These calculated values have been blurred a little, so none is exact

approximate HSE06 run on wurtzite GaN, C on Ga's site next to interstitial H finished: thermodynamic +2/0 level above the valence band = 2.1 eV
approximate HSE06 run on monoclinic ZrO2 in P21/c, nearest-neighbour pair of Ti on the Zr sublattice and one C atom in place of a host O atom finished: energy of the +4/+2 transition above the valence band top = 2.07 eV
approximate HSE06 run on β-Si3N4, O_N-Si_N complex finished: transition level above valence band (-1/-2) = 4.2 eV
approximate HSE06 run on Hf0.5Zr0.5O2 in hafnia's polar orthorhombic form, with Hf and Zr in alternate (001) planes, nearest-neighbour configuration of a single N atom replacing O and La substituting for Zr (remark: La_Zr–N_O(+4) has rearranged away from the named sites; La_Zr–N_O(+4) may not be converged) finished: +4/+2 thermodynamic level (from VBM) = 1.75 eV
approximate HSE06 run on monoclinic HfO2 in P21/c, Al at a Hf site next to an extra, interstitial Li atom (remark: some electrons of Al_Hf–Li_i(-1) may be the host's own) finished: 0/-1 charge-state transition energy above the VBM = 5.46 eV
approximate HSE06 run on diamond cubic Si in Fd-3m, substitutional P on the Si site adjacent to an interstitial Si atom (remark: the host may rearrange around P_Si–Si_i(+3); P_Si–Si_i(+1) has rearranged away from the named sites; at or just beyond a band edge in HSE06) finished: +3/+1 charge-state transition energy above the VBM = -0.72 eV
approximate HSE06 run on 4H-SiC, As on Si's site next to a vacancy of C finished: (+3/+2) level measured from the valence band maximum = 0.86 eV
approximate HSE06 run on 2H-AlN, substitutional Ga on the Al sublattice next to Mg substituting for Al finished: (0/-1) level measured from the valence band maximum = 1.3 eV
approximate HSE06 run on alpha-quartz SiO2 in P3221, Zr occupying one Si site paired with the C-on-O substitution at nearest-neighbour distance (remark: the host may rearrange around C_O–Zr_Si(+1)) finished: thermodynamic charge transition level (+1/0) from the valence band = 3.62 eV
approximate HSE06 run on c-In2O3, Ti_In-V_O complex finished: transition level above valence band (+3/+1) = 2.97 eV
approximate HSE06 run on alpha-quartz GeO2 in P3121, nearest-neighbour configuration of substitutional P on the Ge site and P occupying one Ge site (remark: the host may rearrange around P_Ge–P_Ge(0)) finished: thermodynamic charge transition level (+2/0) from the valence band = 4.28 eV
approximate HSE06 run on wurtzite ZnO in P63mc, Sn occupying one Zn site in the first coordination shell of one Sn atom in place of a host Zn atom (remark: at or just beyond a band edge in HSE06) finished: ε(+2/0) referenced to the valence band edge = 2.79 eV
approximate HSE06 run on rhombohedral perovskite LaAlO3, Al vacancy (remark: the host may rearrange around v_Al(+1)) finished: +1/0 charge-state transition energy above the VBM = 0.58 eV
approximate HSE06 run on crystalline InGaZnO4, with Ga and Zn ordered in rows, nearest-neighbor pair of an oxygen vacancy and a vacancy on the oxygen site (remark: v_O–v_O(+4) may not be converged) finished: +4/+2 ionization level above the VBM = 1.71 eV
approximate HSE06 run on tungstenite (WS2) in P63/mmc, Re replacing a W atom (remark: the donor level of Re_W is probably too deep) finished: +1/0 charge-state transition energy above the VBM = 1.28 eV
approximate HSE06 run on fluorite CaF2, F atom at an interstitial site beside O substituting for F (remark: O_F–F_i(+1) has rearranged away from the named sites) finished: +1/0 level relative to the VBM = 1.72 eV
approximate HSE06 run on hexagonal La2O3 in P-3m1, Ge_La substitutional defect as a nearest neighbour of the Ge-on-La substitution (remark: some electrons of Ge_La–Ge_La(-4) may be the host's own; Ge_La–Ge_La(-4) may not be converged; the host may rearrange around Ge_La–Ge_La(-4)) finished: -2/-4 level, VBM-referenced = 4.11 eV
approximate HSE06 run on 2H-MoS2 in P63/mmc, F_S-O_S complex finished: transition level for 0/-1 relative to the VBM = 1.61 eV
approximate HSE06 run on zinc-blende ZnSe, nearest-neighbour configuration of an empty Se lattice site and a single Li atom replacing Zn finished: +1/-1 ionization level above the VBM = 1.71 eV
approximate HSE06 run on zinc-blende GaP, first-neighbour pair formed by Cd on the Ga sublattice and Mg on the Ga sublattice finished: 0/-1 charge-state transition energy above the VBM = -0.09 eV
approximate HSE06 run on θ-Al2O3 in C2/m, substitutional magnesium on the aluminum sublattice next to magnesium in place of one aluminum atom finished: transition level above valence band (0/-1) = 0.68 eV
approximate HSE06 run on cubic Sc2O3, N replacing an O atom beside an Al_Sc substitution finished: (+2/0) level measured from the valence band maximum = 1.81 eV
approximate HSE06 run on zinc-blende SiGe, V_Ge-H_i complex, an ordered alloy (remark: v_Ge–H_i(0) can rearrange into a lower defect; v_Ge–H_i(-1) can rearrange into a lower defect) finished: 0/-1 ionization level above the VBM = 0.51 eV
approximate HSE06 run on bulk 2H-WSe2, Re_W-V_W complex (remark: at or just beyond a band edge in HSE06) finished: -2/-3 thermodynamic level (from VBM) = 1.92 eV
approximate HSE06 run on diamond, B on C's site next to B on C's site finished: transition level above valence band (-1/-2) = 2.66 eV
approximate HSE06 run on β-Ga2O3 in C2/m, Si-on-Ga substitution paired with a single Fe atom replacing Ga at nearest-neighbour distance finished: transition level above valence band (+2/+1) = 0.37 eV
approximate HSE06 run on HfSiO4 in I41/amd, B_Si substitutional defect immediately neighbouring a single Al atom replacing Si (remark: Al_Si–B_Si can rearrange into a lower defect) finished: ε(0/-1) above the valence band maximum = 1.21 eV
approximate HSE06 run on germanium, C replacing a Ge atom paired with a V_Ge vacancy finished: transition level above valence band (0/-1) = -0.05 eV
approximate HSE06 run on cubic Y2O3, Si_Y-V_Y pair (remark: the host may rearrange around Si_Y–v_Y(+1)) finished: thermodynamic +1/-2 level above the valence band = 2.29 eV